Properties predicted by machine learning for possibly hypothetical materials

## SiO2 (I-42d), N on O's site, in the growth that favours it most
ML-r2SCAN with HSE06 band edges results
remark: further charges may be stable
formation energy with Fermi level in mid gap: 2.63 eV

## C20H18B2N2O12 (P-1), V_O[0], O-rich limit
ML-r²SCAN results
defect formation energy: 3.15 eV

## TiBa2O4 (C2/m)
ML-r²SCAN results
shear modulus: 24.1 GPa

## Zr3Y4Eu2O15 (C2/c), (10-1) facet
ML-r²SCAN results
surface energy: 1.18 J/m²

## a-Co48Zr18Fe11B23 (at.%)
ML-r²SCAN results
remark: a learned potential made the glass; the modulus is about 15% above a fully relaxed glass's
Young's modulus: 163 GPa

## Ac4Be3O9 (P212121)
ML-r2SCAN+U results
bulk modulus: 114 GPa

## GaPt4Ni (Cmmm), (010) facet
ML-r²SCAN results
surface energy: 1.67 J/m²

## Ag7La3Si4 (C2/m), (10-1) facet
ML-r²SCAN results
surface energy: 1.01 J/m²

## interface between K(110) and MoB2(01−12) (rhombohedral MoB2 structure)
ML-r2SCAN+rVV10 results
remark: this method failed a lab check
work of separation: 1.30 J/m²

## Fe5Si3/CdZnTe2(001) Schottky contact
ML-r²SCAN results
interface energy: 1.93 J/m²

## AuTa2B (P2_1/m), (100) facet
ML-RPBE results
adsorption energy of OOH by RPBE: 2.86 eV

## GaLiI4 (P2_1/c), (100) facet, from the bulk band edges
ML-r²SCAN results
ionization potential: 6.64 eV

## Ga2PtSiS6 (P-4), V_Si
ML-HSE results
remark: further charges may be stable
transition level above valence band (0/-1): 0.99 eV

## interface of β-(InxGa1−x)2O3 (x = 0.125) with β-Al0.75In0.5Ga0.75O3 grown on β-AlLuO3(−201)
an ML model of a dielectric-dependent hybrid + SOC results
remark: this method failed a lab check
hole barrier from the first layer into the second: -0.15 eV

## HfZr2TiPt4 (P1), (101) surface
ML-RPBE results
adsorption energy of OH by RPBE: -1.86 eV

## Zr2KTe3 (P4/mmm), (001) facet
ML-r²SCAN results
work function: 1.39 eV